* GeGa₂O₄ [Fd3̄m], at 300 K: ML-r2SCAN κ-weighted median phonon speed 3.12 km s⁻¹
* Na₄Al₃Si₃O₁₂Cl [P4̄3n], at 300 K: ML-r2SCAN κ-weighted median phonon speed 3.23 km s⁻¹
* KPrSiSe₄ [P2₁], at 300 K: ML-r2SCAN+rVV10 κ-weighted median phonon speed 1.66 km s⁻¹
* SrLuCuSeS2 [Cmcm], at 300 K: ML-r2SCAN κ-weighted median phonon speed 2.06 km s⁻¹
* Na₂Li₂FeSbO₆ [C2], at 300 K: ML-r2SCAN+U κ-weighted median phonon speed 3.75 km s⁻¹
* CaPS [Pnma], at 300 K: ML-r2SCAN κ-weighted median phonon speed 3.02 km s⁻¹
* ordered Mg₀.₅Cd₀.₅Se [I4̄2d], at 300 K: ML-r2SCAN+rVV10 κ-weighted median phonon speed 1.94 km s⁻¹
* Na₃Be₃SbAs₂O₁₂ [P1̄], at 300 K: ML-r2SCAN+U κ-weighted median phonon speed 3.20 km s⁻¹